## non-crystalline Si-Sc-B-O-N (cation ratio Si:Sc:B = 79:12:9, N/(N+O) = 0.5)
ML-r2SCAN with HSE06's shift results
remark: a learned potential made the glass; this method failed a lab check
estimated optical band gap (Tauc): 4.53 eV

## non-crystalline NbLaBO$_x$ (Nb:La:B = 69:20:11)
ML-r2SCAN with HSE06's shift results
remark: a learned potential made the glass; this method failed a lab check
estimated optical band gap (Tauc): 4.33 eV

## non-crystalline Ta-La-O-N (cation ratio Ta:La = 71:29, N/(N+O) = 0.16)
ML-r2SCAN with HSE06's shift results
remark: a learned potential made the glass; this method failed a lab check
estimated optical band gap (Tauc): 3.95 eV

## non-crystalline TaLaGeBaO$_x$ (Ta:La:Ge:Ba = 57:17:16:10)
ML-r2SCAN with HSE06's shift results
remark: a learned potential made the glass; this method failed a lab check
estimated optical band gap (Tauc): 4.96 eV

## non-crystalline Ga–As–Te–Se (16 at.% Ga, 10 at.% As, 40 at.% Te and 34 at.% Se)
ML-r2SCAN with HSE06's shift results
remark: a learned potential made the glass; this method failed a lab check
estimated optical band gap (Tauc): 0.82 eV

## amorphous Ge34Sb17Se49
ML-r2SCAN with HSE06's shift results
remark: a learned potential made the glass; this method failed a lab check
estimated optical band gap (Tauc): 0.82 eV

## non-crystalline Ta-O-N (N/(N+O) = 0.27)
ML-r2SCAN with HSE06's shift results
remark: a learned potential made the glass; this method failed a lab check
estimated optical band gap (Tauc): 3.53 eV

## non-crystalline SiNbWO$_x$ (Si:Nb:W = 64:21:15)
ML-r2SCAN with HSE06's shift results
remark: a learned potential made the glass; this method failed a lab check
estimated optical band gap (Tauc): 4.50 eV

## non-crystalline HfGeAlO$_x$ (Hf:Ge:Al = 68:18:14)
ML-r2SCAN with HSE06's shift results
remark: a learned potential made the glass; this method failed a lab check
estimated optical band gap (Tauc): 5.38 eV

## amorphous La51Al49 oxynitride with 22% N
ML-r2SCAN with HSE06's shift results
remark: a learned potential made the glass; this method failed a lab check
estimated optical band gap (Tauc): 3.91 eV

## non-crystalline Nb–Ge–Sb–Se (8 at.% Nb, 27 at.% Ge, 42 at.% Sb and 23 at.% Se)
ML-r2SCAN with HSE06's shift results
remark: a learned potential made the glass; this method failed a lab check
estimated optical band gap (Tauc): 0.42 eV

## non-crystalline HfSiLaO$_x$ (Hf:Si:La = 63:31:6)
ML-r2SCAN with HSE06's shift results
remark: a learned potential made the glass; this method failed a lab check
estimated optical band gap (Tauc): 5.80 eV